Rough figures, taken from calculations and perturbed at random.

Going by approximate HSE06 hybrid DFT, the pair binding energy (neutral pair from neutral constituents, positive = bound) for Mg on Cu's site next to Mg on Cu's site in Cu2O (Pn-3m) (remark: the host may rearrange around Mg_Cu–Mg_Cu(0)) should be about 2.40 eV.
The approximate HSE06 hybrid DFT value of the pair binding energy (neutral pair from neutral constituents, positive = bound) for Ti on Al's site next to Zr on Al's site in alpha-Al2O3 (R-3c) is 1.21 eV.
Our approximate HSE06 hybrid DFT estimate of the (0/-2) level relative to the valence band maximum for a Sr_Zr-Sr_Zr pair in baddeleyite (ZrO₂) (remark: the host may rearrange around Sr_Zr–Sr_Zr(0); the host may rearrange around Sr_Zr–Sr_Zr(-2)) is about 1.55 eV.
The approximate r2SCAN meta-GGA value of the mean segregation energy ΔE_seg per point defect for a Σ5(210) grain boundary in Rh with S at interstitial site 1 and C at interstitial site 2 is -1.09 eV.
Here the solute segregation energy at the strongest trapping site for the W host with H solute at T = 700 K is given by approximate r2SCAN meta-GGA as -1.10 eV.
The table lists the approximate HSE06 hybrid DFT 3D migration barrier for Hf migration by the interstitial mechanism in SiGe (F-43m, ordered zinc-blende, charge +1, unpaired electrons: 3) (remark: If the spin changes on the way, to 1 unpaired electrons, the barrier in r2SCAN could be as low as 1.88 eV; If the spin changes on the way, to 1 unpaired electrons, the barrier in HSE06 could be as low as 1.95 eV) as 2.18 eV.
[approximate r²SCAN+rVV10 with HSE06 band edges] The Ec(ZrSSe) - Ec(GaTe) for a vertical ZrSSe/GaTe heterostructure of monolayers is about -1.55 eV.
Entry for Sb substituting for As or P at the In₀.₅Ga₀.₅P/GaAs(001) interface (1.56·10¹⁴ at./cm²): approximate HSE06 hybrid DFT energy of segregation to the interface from within In₀.₅Ga₀.₅P = -0.1 eV.
